Estimates for ideal, clean interfaces

the tetragonal BaTe2(112)/orthorhombic ScAlN2(110) [wurtzite (10-10)] interface was studied in ML-r²SCAN+rVV10, where its interface separation energy equals 1.11 J/m2.
the L21 Co2MnAl(111)/cubic Si(111) interface was studied in ML-r²SCAN+rVV10 (remark: this method failed a lab check: work of separation), where its interface separation energy equals 4.75 J/m2.